This document contains no calculations or measurements, only machine-learned estimates of what each named method would give. Some random noise has been added.

For the segregation energy (final minus initial energy as the dopant leaves the semiconductor interior for the best interface site) for interstitial Ag at the buried interface of amorphous ScTaO4-covered SiGe(001) (remark: an idealized interface; a learned potential made the glass), the ML-predicted r2SCAN value is -2.1 eV.
The ML-predicted r2SCAN number for the interface segregation energy (referenced to the dopant inside the semiconductor, negative if the best interface site attracts it) of an interface between amorphous Ti0.8Si0.2O2 and SiGe(001) containing Sc at an interstitial site (remark: an idealized interface; a learned potential made the glass) is -5.0 eV.
According to ML-predicted HSE06, the defect-defect binding energy for Ge (Fd-3m) containing H on the Ge sublattice and an interstitial Fe atom as nearest neighbours (remark: all defects neutral) equals 2.8 eV.
If ML-predicted HSE06 is used for a defect pair in silicon with interstitial Hf next to the Nb-on-Si substitution, the resulting neutral-pair binding energy is about 1.81 eV.
Note that the ML-predicted HSE06 pairing energy (isolated neutral defects minus neutral pair, positive if bound) for a pair of adjacent defects in HfSiO4 (I41/amd) comprising a vacant O site and an extra F atom between lattice sites is 8.6 eV.
If ML-predicted r2SCAN+rVV10 is used for the Pt(111)/B-ended ReB2(0001) (rhenium diboride structure) junction incorporating an amount of H equivalent to 0.71 ML (remark: this method has passed no lab check, and failed one on pairs that react), the resulting work of separation (relaxed, with the impurity staying on whichever surface gives the lower energy) is 2.70 J/m2.
